1. amorphous 39.6Y2O3-28.4MgO-22.4SiO2-9.7Al2O3 (mol%): an ML model of a learned potential density 4.23 g/cc
2. C4H6CdN8S2 (space group P21/c): ML-r2SCAN+rVV10 m_h 6.0 mₑ